| Crystal | Theory | Remark | Work of separation [J m⁻²] |
|---|---|---|---|
| Pt$_3$Sn (111)/Ti-terminated 312 MAX-structured Ti$_3$SiC$_2$ (0001) | ML-r2SCAN+rVV10 | this method failed a lab check | 5.05 |
| Ni(001) on YAlO3(100) (orthorhombic perovskite structure) | ML-r2SCAN+rVV10 | this method failed a lab check | 1.74 |
| Pb (001)/TaN-terminated ε-Fe2N-structured Ta$_2$N (11$\bar{2}$1) | ML-r2SCAN+rVV10 | this method failed a lab check | 1.84 |
| TiN (001)/rutile-structured SnO$_2$ (100) | ML-r2SCAN+rVV10 | this method failed a lab check | 1.86 |
| Ti (0001)/rock salt-structured LiCl (001) | ML-r2SCAN+rVV10 | this method failed a lab check | 0.59 |
| Ni (001)/Ti-terminated Mn5Si3-structured Ti$_5$Si$_3$ (0001) | ML-r2SCAN+rVV10 | this method failed a lab check | 4.45 |
| Ni (001)/fluorite-structured NiSi$_2$ (110) | ML-r2SCAN+rVV10 | this method failed a lab check | 4.33 |
| Pt (001)/Nb-terminated aluminium diboride-structured NbB$_2$ (0001) | ML-r2SCAN+rVV10 | this method failed a lab check | 6.18 |
| Ni (111)/MnP-structured NiSi (210) | ML-r2SCAN+rVV10 | this method failed a lab check | 3.78 |
| CuPd (110)/Si$_3$N$_4$ (10$\bar{1}$0) (β-silicon nitride type) | ML-r2SCAN+rVV10 | this method failed a lab check | 2.30 |
| Pt(001) on Mo-ended Mo3Si(001) (A15 structure) | ML-r2SCAN+rVV10 | this method failed a lab check | 4.98 |
| K (110)/zircon-structured HfSiO$_4$ (100) | ML-r2SCAN+rVV10 | this method failed a lab check | 0.54 |
| Ni(001) on TaSi2(0001) (C40 structure) | ML-r2SCAN+rVV10 | this method failed a lab check | 5.14 |
| Y(0001) on V-ended VB2(0001) (aluminium diboride structure) | ML-r2SCAN+rVV10 | this method failed a lab check | 3.43 |
| Rh (001)/Si-terminated FeSi-structured CoSi (111) | ML-r2SCAN+rVV10 | this method failed a lab check | 4.65 |
| Na (110)/C (110) (diamond type) | ML-r2SCAN+rVV10 | this method failed a lab check | 1.76 |
| CoAl (110)/rock salt-structured CaO (110) | ML-r2SCAN+rVV10 | this method failed a lab check | 1.68 |
| W (110)/zircon-structured YVO$_4$ (100) | ML-r2SCAN+rVV10 | this method failed a lab check | 1.44 |
| Pb(111) on In2O3(0001) (corundum structure) | ML-r2SCAN+rVV10 | this method failed a lab check | 0.99 |
| NiAl (110)/orthorhombic perovskite-structured LaInO$_3$ (001) | ML-r2SCAN+rVV10 | this method failed a lab check | 1.85 |
| Zr (0001)/MnP-structured NiSi (111) | ML-r2SCAN+rVV10 | this method failed a lab check | 4.19 |
| W (110)/rock salt-structured VC (001) | ML-r2SCAN+rVV10 | this method failed a lab check | 4.25 |
| Pt3Sn(111) on Ta-ended Ta2B(001) (CuAl2 structure) | ML-r2SCAN+rVV10 | this method failed a lab check | 4.91 |
| Rh(001) on MgAl2O4(001) (spinel structure) | ML-r2SCAN+rVV10 | this method failed a lab check | 1.14 |
| Al (001)/rock salt-structured TiC (001) | ML-r2SCAN+rVV10 | this method failed a lab check | 2.18 |
| Al (001)/B-terminated CuAl2-structured Ta$_2$B (001) | ML-r2SCAN+rVV10 | this method failed a lab check | 3.36 |
| Hf(0001) on HfGeO4(001) (scheelite structure) | ML-r2SCAN+rVV10 | this method failed a lab check | 3.23 |
| Be (0001)/paratellurite-structured TeO$_2$ (101) | ML-r2SCAN+rVV10 | this method failed a lab check | 1.80 |
| Pd (111)/Nb-terminated 211 MAX-structured Nb$_2$AlC (0001) | ML-r2SCAN+rVV10 | this method failed a lab check | 5.54 |
| Ca (111)/Ta-terminated ε-Fe2N-structured Ta$_2$N (0001) | ML-r2SCAN+rVV10 | this method failed a lab check | 2.43 |
| Ag (001)/anti-CdI2-structured Ta$_2$C (0001) | ML-r2SCAN+rVV10 | this method failed a lab check | 3.27 |
| Nb (110)/WSi-terminated W5Si3-structured W$_5$Si$_3$ (110) | ML-r2SCAN+rVV10 | this method failed a lab check | 4.74 |